Approximate values: calculated results with some random noise added.

The approximate r2SCAN+rVV10 with HSE06 band edges conduction offset (film less substrate) for F-43m AlP(110) on I4mm BaSrTi2O6(100) [perovskite (110)] is 1.44 eV.
Estimated partition energy (inside Si0.5Ge0.5 less inside Si) for Pb in place of Ge or Si at the interface of Si0.5Ge0.5 on Si(001) (1.69×10¹⁴ per cm²) (remark: the alloy is an ordered stand-in) (approximate r2SCAN meta-GGA): about -0.05 eV.
System: Cu Σ27(115) with a vacancy V_Cu at the loose GB site; functional: approximate r2SCAN (Ansatz, relaxing); segregation energy per defect: about 0.04 eV.
The value we adopt for the approximate HSE06 with spin–orbit coupling electron barrier from the first layer into the second of the ZnS0.125Se0.875/gallium arsenide heterojunction, coherently strained to (110)-oriented GaAs (remark: this method failed a lab check: barrier for electrons) is about -0.2 eV.
With approximate HSE06 hybrid DFT, the segregation energy (from the interior of In0.25Ga0.75N) for In0.25Ga0.75N on GaN(0001) with Cl incorporated interstitially at the interface (2.85 x 10^14 cm^-2) is -0.33 eV.
